Estimates, from a fitted model

For each compound: ML-estimated Debye temperature [K]; ML-estimated formation enthalpy [eV per atom]; ML-estimated bulk modulus [GPa]; ML-estimated thermal conductivity [W/m·K]
Hf3Ag4Bi4: 163, -0.20, 77, 4.44
Hf2Al0.3CSb0.7: 353, -0.92, 160, 18.3
Li3XeF5: 305, -2.34, 31.9, 1.58
PdRh₂P₂: 340, -0.69, 193, 20.8
Te3Pd4: 215, -0.40, 96, 16.9
YPtAl: 245, -1.14, 119, 16.1
Ni6Ga6C: 351, -0.32, 156, 19.3
CuCeO3: 399, -2.50, 135, 4.02
Sr₈Ga₅.₈₅Si₄₀.₁₅: 424, -0.21, 77, 9.4
NbReGe: 317, -0.34, 232, 7.8
NbAlPd₂: 216, -0.58, 171, 11.5
K₂Os₂O₇: 279, -1.39, 56, 2.77
WV₂P₁₂: 532, -0.37, 118, 7.4
Mn3Nb7B8: 700, -0.70, 258, 31.9
Ti₄Cr₂O: 458, -0.86, 178, 4.44
Cd6In3As7: 193, -0.18, 54, 1.98